{"compound": "ordered Cs0.75Rb0.25H", "space_group": "I4/mmm", "method": "ML-r2SCAN + SOC", "k-linear spin-splitting coefficient of the valence band [eV Å]": 0.000}